Calculated results with some random noise added

C on S's site next to Mo on W's site in bulk 2H-WS2 was studied in approximate HSE06, where its binding energy at E_F = the valence band's top equals -0.22 eV. Within approximate r2SCAN, Al(i) in charge state +1 in GaAs (F-43m) (zinc-blende) is found to have a rate-limiting migration barrier (in all three dimensions) of 1.4 eV. Diffusing Ag interstitials in charge state +1 in monoclinic ZrO2 was studied in approximate HSE06, where its migration barrier (in all three dimensions) equals 1.91 eV. Within approximate HSE06, a nearest-neighbor pair of a V_N vacancy and Al substituting for Si in Si2N2O (Cmc21) (remark: Al_Si–v_N can rearrange into a lower defect; v_N(0) can rearrange into a lower defect; v_N can rearrange into a lower defect) is found to have a binding energy for all-neutral constituents of 4.31 eV. Iron migration by the vacancy mechanism in BAs (F-43m) (zinc-blende, on B's site, paired with a vacancy of B, charge -3, unpaired electrons: 1) was studied in approximate r2SCAN (remark: If the spin changes on the way, to 3 unpaired electrons, the barrier in r2SCAN could be as low as 2.51 eV; In HSE06 the form with 3 unpaired electrons is 0.38 eV lower, and its own barrier is 2.86 eV; In r2SCAN, in the smaller cell, this record's own spin lies at only 2.30 eV at the highest saddle of the path with 3 unpaired electrons), where its migration barrier (in all three dimensions) equals 3.33 eV. An O vacancy beside Y in place of one Ti atom in anatase TiO2 was studied in approximate HSE06 (remark: Y_Ti–v_O(+1) is lower with its parts further apart), where its binding energy evaluated at the conduction band's bottom equals 0.3 eV. Interstitial Cl diffusion in SnO2 (P42/mnm) (rutile, charge +1) was studied in approximate HSE06, where its activation energy for migration (along [0 0 1]) equals 0.28 eV. The nearest-neighbour pair of F substituting for O and substitutional Y on the Hf site in ferroelectric orthorhombic HfO2 was studied in approximate HSE06, where its binding energy (positive if they attract) (F_O(+1) + Y_Hf(0) → F_O–Y_Hf(+1)) equals 0.15 eV.